Neither calculated nor measured, every value below is a machine-learned model's estimate of what the named method would find. Some random noise has been added.

Modelling the Fe–Ru complex (Fe_i–Ru_i) in Ge with ML-hybrid DFT (HSE06), one finds that the binding energy (positive if they attract) (between neutral defects) is about 1.74 eV.
The table lists the ML-hybrid DFT (HSE06) association energy (neutral defects, energy released on pairing) for the Ag_i-Pd_i associate in zinc blende SiGe (F-43m, long-range-ordered alloy) as 1.0 eV.
With ML-hybrid DFT (HSE06), the pair binding energy for neutral defects (energy cost of separating the pair) for the Nb_Ge–Znᵢ pair in diamond-cubic Ge (Fd3̄m) is 1.3 eV.
Within the ML-hybrid DFT (HSE06) approximation, the pairing energy (neutral defects, isolated defects minus complex) for interstitial Ru next to interstitial Zr in diamond-cubic Ge (Fd-3m) takes the value about 1.8 eV.
Note that the ML-hybrid DFT (HSE06) total vacancy-dopant binding energy for the Bi2C2V complex in diamond-cubic Ge (Fd-3m) (remark: all defects neutral) is about 4.0 eV.
Within the ML-hybrid DFT (HSE06) approximation, the E_bind (positive means attraction) for neutral defects for a Cr–Sr defect pair (Cr_Si–Sr_Si) in zinc blende Si0.5Ge0.5 (modeled as an ordered alloy) takes the value 1.0 eV.
The ML-hybrid DFT (HSE06) result for the complex binding energy for neutral defects (isolated defects minus complex) of the Mo_i-Zr_i complex in diamond cubic Si (Fd-3m) is 1.27 eV.
